Ni4B6O12Se (space group I-43m); ML-r2SCAN meta-GGA; net moment: 0.000 μB/atom